Predictions of a model fitted to DFT for possibly hypothetical materials

Formula; Method; Remark; Effective work function (EWF) [eV]
a-Al2O3 covered by crystalline IrNi; ML-r²SCAN; "a learned potential made the glass; this method failed a lab check"; 5.13